Estimated by a model fitted to DFT

crystal & functional & remark & result \\
\hline
MgAu(110)/ZrGe$_{2}$(010) & ML-r2SCAN+rVV10 & - & ideal work of separation (W$_{sep}$) 2.03 J m-2 \\
Pbcn MgTe2O5(110) on I-42m Zr3GeO8(101) & ML-r2SCAN+rVV10 & - & ideal work of separation (W$_{sep}$) 1.01 J m-2 \\
K$_{2}$HgO$_{2}$(001)/MoO$_{3}$(100) & ML-r2SCAN+rVV10 & - & ideal work of separation (W$_{sep}$) 0.49 J m-2 \\
bcc W(110)/Co$_{2}$Al$_{9}$(101) & ML-r2SCAN+rVV10 & - & ideal work of separation (W$_{sep}$) 4.28 J m-2 \\
K(110) on LaScO3(001) (orthorhombic perovskite structure) & ML-r2SCAN+rVV10 & this method failed a lab check: a work of adhesion's change between two substrates & separation work 0.46 J m-2 \\
Al(111)/Lu(10-11) & ML-r2SCAN+rVV10 & - & ideal work of separation (W$_{sep}$) 2.64 J m-2 \\
RbDyO$_{2}$(10-11)/AlGaAs$_{2}$(100) [zincblende (110)] & ML-r2SCAN+rVV10 & - & ideal work of separation (W$_{sep}$) 1.13 J m-2 \\
SrAg$_{5}$(0001)/Pt$_{2}$B(0001) & ML-r2SCAN+rVV10 & - & ideal work of separation (W$_{sep}$) 2.93 J m-2 \\
Mo$_{3}$Te$_{4}$(10-11)/AlB$_{2}$(0001) & ML-r2SCAN+rVV10 & - & ideal work of separation (W$_{sep}$) 1 J m-2 \\
IrGe(001)/PdTe(10-10) & ML-r2SCAN+rVV10 & - & ideal work of separation (W$_{sep}$) 2.1 J m-2 \\
Im-3m Mo(110) on Cmcm Pd3Te2(021) & ML-r2SCAN+rVV10 & - & ideal work of separation (W$_{sep}$) 3.3 J m-2 \\
Ti$_{3}$AlN(111)/Al(110) & ML-r2SCAN+rVV10 & - & ideal work of separation (W$_{sep}$) 2.94 J m-2 \\